(103)-oriented tetragonal Mo2 Sc5 surface [I4/mmm] by ML-r²SCAN → work function 3.36 eV
GaN/In0.1875Al0.5Ga0.3125N heterostructure, pseudomorphic on AlN(0001) by ML-HSE06+SOC (remark: this method failed a lab check) → conduction band lineup (In0.1875Al0.5Ga0.3125N measured from GaN) -0.08 eV
Rh(111) on corundum-type Al2O3(01−12) by ML-r²SCAN+rVV10 with HSE06 band edges → barrier height ΦBn 4.49 eV
hexagonal ZnO(0001)B covered by rhombohedral RbNdSe2(0001), coincidence cell 2 by ML-r²SCAN+rVV10 (remark: this method failed a lab check) → separation work 0.77 J/m^2
monoclinic As1 Bi3 Te6 [Pm], vanadium-on-bismuth substitution by ML-HSE06 (remark: further charges may be stable) → donor level (+/0) above Ev 0.01 eV
hexagonal Ga1 Pt1 Sr1 [P63/mmc] by ML-r²SCAN → estimated band gap 0.00 eV
orthorhombic In1 N2 O1 Ta1 [Pmc21] by ML-HSE06 → estimated band gap 2.61 eV
Nb3AgGe3Mo2 [Pm], (10-1) surface by ML-r²SCAN+rVV10 → work function 4.35 eV
CuPd(110) on V-ended VB2(0001) by ML-r²SCAN+rVV10 (remark: this method failed a lab check) → ideal work of separation (W_sep) 4.78 J/m^2
trigonal Hg1 O2 Zn1 [P3121], vacancy-mediated zinc self-diffusion, ion charge: 2, path: the easiest by ML-r²SCAN on a learned potential's paths → barrier height for migration 1.22 eV
GaAs0.8125Sb0.1875/Hg0.0625Zn0.9375S0.5625Te0.4375 on Al0.9375Ga0.0625As(110) by ML-HSE06+SOC (remark: this method failed a lab check) → valence band lineup (GaAs0.8125Sb0.1875 measured from Hg0.0625Zn0.9375S0.5625Te0.4375) 0.77 eV
Ag3VSe4 [Pmn21] by ML-r²SCAN+rVV10 → estimated band gap 0.53 eV
Ti27N44Sb25H4 glass (2.864 g/cm3) by ML-r²SCAN+rVV10 (remark: a learned potential made the glass) → energy of formation from the elements -0.61 eV/atom
ZrIr2 on GaSb(001) by ML-r²SCAN → interfacial energy 0.82 J/m^2
orthorhombic Sr3GeO(100)/cubic AlSb(100) by ML-r²SCAN+rVV10 with HSE06 band edges → valence band lineup (Sr3GeO measured from AlSb) 0.69 eV
KTlCdPbF6 [P-1], (001) surface by ML-r²SCAN+rVV10 → ionization potential 6.21 eV
Hf(0001) on MgGa2O4(001) (spinel structure) by ML-r²SCAN+rVV10 with HSE06 band edges → barrier height ΦBn 0.65 eV
amorphous Ti0.8Sc0.2O1.9 in contact with 4H-SiC by ML-r²SCAN with hybrid band edges (remark: a learned potential made the glass; this method failed a lab check) → conduction band offset (Ti0.8Sc0.2O1.9 relative to 4H-SiC) -0.36 eV
(010)-oriented orthorhombic Nb5 O16 Ru3 surface [Cmm2] by ML-r²SCAN → surface energy per unit area 1.12 J/m^2
film of InBi on GaP(001) by ML-r²SCAN → interfacial energy 0.68 J/m^2
(11-1)-oriented monoclinic As4 Ba3 H2 surface [C2/c], from the bulk band edges by ML-HSE06 → ionization potential 3.59 eV
rhombohedral Sb2Te2Se(0001) covered by cubic Rh2P(100) by ML-r²SCAN+rVV10 (remark: this method failed a lab check) → separation work 2.17 J/m^2
tetragonal As2 Ba5 O2 [P4/mmm] by ML-r²SCAN+rVV10 (remark: without LO-TO splitting) → ω_max(Γ) 371 cm⁻¹
monoclinic Ge2 O5 Te1 [P21/c] by ML-r²SCAN → effective mass (holes) 3.3 m_0